These calculated values have been blurred a little, so none is exact.

As for a crystalline TaV/amorphous HfO$_2$ stack, with 2 interfacial O atoms per nm² (remark: a learned potential made the glass), the unrelaxed work of separation with approximate r2SCAN comes out at 3.74 J/m².
The hole barrier from the lower sheet into the upper that approximate r²SCAN+rVV10 with HSE06 band edges assigns to the HfSe$_3$/CdI$_2$ vdW heterojunction (remark: this method failed a lab check: barrier for holes) is about -1.04 eV.
The approximate r²SCAN+rVV10 with HSE06 band edges value of the conduction offset (film less substrate) for a film of hexagonal InGaO$_3$ (0001) on cubic Li$_2$O (111) is about -6.73 eV.
For the GaS/TiNBr vdW heterojunction (remark: this method failed a lab check: barrier for holes), the approximate r²SCAN+rVV10 with HSE06 band edges hole barrier from the lower sheet into the upper is about -0.3 eV.
Next is YOI on MoS2 (remark: this method failed a lab check: barrier for holes), where approximate r²SCAN+rVV10 with HSE06 band edges puts the hole barrier from the lower sheet into the upper at about 0.49 eV.
